Values estimated by a neural network for known or invented materials (not first-principles results).

* R-3m Ba2NF(0001) on a P63/mmc MoSe2(0001) substrate: ML-r2SCAN+rVV10 with HSE06 band edges valence band step from MoSe2 to Ba2NF 0.68 eV
* P63mc ZnO(11-20) on an I-42d ZnSiAs2(110) substrate: ML-r2SCAN+rVV10 with HSE06 band edges valence band step from ZnSiAs2 to ZnO -2.08 eV